Compound & Space group & Case & Functional & Result \\
\hline
LuPO4 & P-3m1 & - & ML-r2SCAN meta-GGA & mean κ_lat at 300 K with no phonon–isotope scattering (r2SCAN phonon BTE) 7.9 W/mK \\
Na3CS3 & P21/c & at 300 K & ML-r2SCAN meta-GGA & isotopically pure κph 0.64 W/mK \\
emplectite BiCuS2 & - & calculated at 300 K & ML-r2SCAN+rVV10 & isotopically pure κph 2.94 W/mK \\
Be3MgO4 & Pmn2_1, No. 31 & temperature: 300 & ML-r2SCAN meta-GGA & mean κ_lat at 300 K with no phonon–isotope scattering (r2SCAN phonon BTE) 45 W/mK \\
AcO6ScTe & C2, No. 5 & calculated at 300 K & ML-r2SCAN meta-GGA & isotopically pure κph 5.5 W/mK \\
CFe2Nb2O11Si & Pnna, No. 52 & calculated at 300 K & ML-r2SCAN meta-GGA & isotopically pure κph 3.9 W/mK \\
Li2CaSiS4 & I-42m & - & ML-r2SCAN meta-GGA & mean κ_lat at 300 K with no phonon–isotope scattering (r2SCAN phonon BTE) 3.4 W/mK \\
Zn2Al2Te3S & C2 & at 300 K & ML-r2SCAN+rVV10 & isotopically pure κph 8.3 W/mK \\
AuF12InMn2 & P-1, No. 2 & calculated at 300 K & ML-r2SCAN+rVV10 & isotopically pure κph 2.28 W/mK \\
As2Be & P2_1/c, No. 14 & temperature: 300 & ML-r2SCAN meta-GGA & mean κ_lat at 300 K with no phonon–isotope scattering (r2SCAN phonon BTE) 44 W/mK \\
AgPtRhS4 & Imma, No. 74 & calculated at 300 K & ML-r2SCAN meta-GGA & isotopically pure κph 9.0 W/mK \\
Bi2ILaO4 & P4/mmm, No. 123 & calculated at 300 K & ML-r2SCAN meta-GGA & isotopically pure κph 4.8 W/mK \\
Cd3S2Te & Cc, No. 9 & temperature: 300 & ML-r2SCAN+rVV10 & mean κ_lat at 300 K with no phonon–isotope scattering (r2SCAN phonon BTE) 3.9 W/mK \\
In2TeSe4 & I4/m & at 300 K & ML-r2SCAN+rVV10 & isotopically pure κph 3.22 W/mK \\
MgO3Y & R3, No. 146 & calculated at 300 K & ML-r2SCAN meta-GGA & isotopically pure κph 6.2 W/mK \\
Al2GeN2O3Sr & P2_12_12_1, No. 19 & calculated at 300 K & ML-r2SCAN meta-GGA & isotopically pure κph 2.47 W/mK \\
CoFe2SSe2 & Pmmn, No. 59 & calculated at 300 K & ML-r2SCAN meta-GGA & isotopically pure κph 6.2 W/mK \\
Br2CN2SrYb & Cm, No. 8 & - & ML-r2SCAN meta-GGA & mean κ_lat at 300 K with no phonon–isotope scattering (r2SCAN phonon BTE) 1.58 W/mK \\
Fe2W2O9 & P21/m & - & ML-r2SCAN+rVV10 & mean κ_lat at 300 K with no phonon–isotope scattering (r2SCAN phonon BTE) 4.7 W/mK \\
H4N2O2S & Pnc2, No. 30 & - & ML-r2SCAN meta-GGA & mean κ_lat at 300 K with no phonon–isotope scattering (r2SCAN phonon BTE) 3.5 W/mK \\
LaSi2P6 & Cmc21 & at 300 K & ML-r2SCAN meta-GGA & isotopically pure κph 5.4 W/mK \\
Al3Sb5O12 & I-43m & - & ML-r2SCAN meta-GGA & mean κ_lat at 300 K with no phonon–isotope scattering (r2SCAN phonon BTE) 2.71 W/mK \\
Ga2O4Sn & Ama2, No. 40 & calculated at 300 K & ML-r2SCAN meta-GGA & isotopically pure κph 2.18 W/mK \\
As3GaIn2Te2Zn2 & P1, No. 1 & temperature: 300 & ML-r2SCAN+rVV10 & mean κ_lat at 300 K with no phonon–isotope scattering (r2SCAN phonon BTE) 9.6 W/mK \\